formula; symmetry; case; functional; result
MnGeBO₅; #11; (100) surface plane, from the bulk band edges; ML-HSE06; electron affinity 5.79 eV
Ga₃ZnAg₄; #123; -; ML-r2SCAN; interband ε2 (1.5 eV) 26.0